Surrogate-model predictions

Calculations on the nearest-neighbour configuration of As on the Al sublattice and Si at a site normally held by La in rhombohedral LaAlO3 with ML-HSE06 (remark: shallow levels aren't counted) yield a (+3/+1) level measured from the valence band maximum of 3.19 eV. Calculations on Ta on interstitial sites [+1] in zinc-blende CdTe with ML-predicted r2SCAN yield a migration energy of 1.1 eV. Calculations on a potassium atom at an interstitial site next to interstitial lithium in ZB GaAs with estimated HSE06 yield a fixed-charge binding energy for K_i(+1) + Li_i(+1) + 2 e⁻ → K_i–Li_i(0) of -0.07 eV. With surrogate HSE06, we obtain for interstitial Ge diffusion in BAs in F-43m (zinc-blende, charge -2) a migration barrier of 1.66 eV. With estimated HSE06, we obtain for magnesium substituting for titanium beside lutetium on the titanium site in anatase TiO2 in I41/amd a binding energy (positive if they attract) (Lu_Ti(0) + Mg_Ti(+1) → Lu_Ti–Mg_Ti(+1)) of 0.6 eV. Calculations on a fluorine interstitial beside an aluminum atom occupying a carbon site in diamond with ML-predicted HSE06 yield a complex binding energy, Al_C(0) + F_i(-1) → Al_C–F_i(-1) of 1.35 eV. With estimated r2SCAN, we obtain for diffusing I interstitials in the +1 charge state in hafnon, HfSiO4 a rate-limiting migration barrier of 0.31 eV. Calculations on the first-neighbour pair formed by Mn occupying one Al site and the Ti_Al substitutional defect in wurtzite AlN with estimated HSE06 yield a stabilization energy of the pair in Mn_Al(-1) + Ti_Al(+1) → Mn_Al–Ti_Al(0) of 0.77 eV. With surrogate HSE06, we obtain for the nearest-neighbour configuration of the As_Mo substitutional defect and substitutional As on the S site in 2H-MoS2 in P63/mmc a binding energy in the neutral charge state of 0.84 eV. Calculations on a single Mg atom replacing Al and the In_Al substitutional defect side by side in α-Al2O3 with estimated HSE06 (remark: shallow levels aren't counted) yield a ε(0/-1) − E_V of 0.83 eV. Calculations on substitutional F on the O sublattice next to Ga at a Zr site in HfZrO4 in Pc (an ordered alloy) with estimated HSE06 yield a fixed-charge binding energy for F_O(+1) + Ga_Zr(0) → F_O–Ga_Zr(+1) of 0.26 eV. Calculations on N on C's site next to Sb on Si's site in 4H-SiC with ML-HSE06 yield a binding energy (positive if they attract) (Fermi level at the valence band's top) of -0.71 eV. Calculations on I substituting P and migrating via a P vacancy with charge -1 in zinc-blende InP with surrogate HSE06 yield a rate-limiting migration barrier of 2.61 eV. With surrogate HSE06, we obtain for Se on O's site next to Y on Si's site in alpha-quartz SiO2 in P3221 a binding energy (positive if they attract) (Se_O(0) + Y_Si(-1) → Se_O–Y_Si(-1)) of 0.46 eV. With ML-predicted HSE06, we obtain for Nb on Zr's site next to Ta on Si's site in ZrSiO4 in I41/amd (remark: shallow levels aren't counted) a position of the 0/-1 level above the VBM of 5.42 eV. With estimated HSE06, we obtain for the W_Hf substitutional defect next to an extra Be atom between lattice sites in m-HfO2 (remark: shallow levels aren't counted) a transition level above valence band (+1/0) of 4.27 eV.